Approximate values from a learned model for known or invented materials (not first-principles results):

IrK$_{7}$NdO$_{24}$Ta$_{7}$ (P1), (10-1)-oriented surface / ML-r²SCAN / surface energy γ: 1.10 J/m^2
CaNi$_{3}$Zn$_{9}$ (C2/m) / ML-r²SCAN / Drude plasma frequency: 4.68 eV
a-Si$_{0.79}$Te$_{0.12}$Nb$_{0.09}$O$_{2.045}$ / ML-r2SCAN+rVV10 (remark: a learned potential made the glass) / Young modulus: 59 GPa
Sr$_{3}$Nb on top of a-HfO$_{2}$, with 4.5 interfacial O atoms per nm² / ML-r²SCAN (remark: a learned potential made the glass) / unrelaxed W$_{sep}$: 2.92 J/m^2